Estimates, from a fitted model

For each compound: ML-estimated Debye characteristic temperature [K]; ML-estimated coefficient of linear thermal expansion [×10⁻⁶ K⁻¹]; ML-estimated rigidity modulus [GPa]; ML-estimated formation enthalpy [eV per atom]
Mn2.15Ir5Si0.6B1.4 is 300, 9, 108, -0.40
Al2SnO5 is 650, 7.2, 92, -2.87
Sr2EuZn2Cu4Sb6 is 220, 17, 24.6, -0.54
CaCdAs2O7 [P-1] is 380, 7.3, 36.4, -1.94
YGe3Rh [Cmmm] is 300, 12, 45.5, -0.72
Ge3HO5Br5 is 180, 22, 9.5, -1.20
Ho2Si5Pd3 is 370, 11, 66, -0.83
AsFeO5 is 410, 9, 35.3, -1.29
SmPd2Sb2 is 210, 15, 27.2, -0.89
YbNi4Rh [F-43m] is 350, 11, 70, -0.32
FeCu3N is 320, 12, 57, 0.10
ZrRh4Al is 350, 9, 82, -0.76
Ta2V2.62Si1.38 is 380, 6.9, 96, -0.41
LiBiSe2 is 200, 22, 21.0, -0.73
Mg2B6C21 is 710, 5.4, 69, 0.15
Ca3Fe2Sn3O12 is 530, 8, 74, -2.37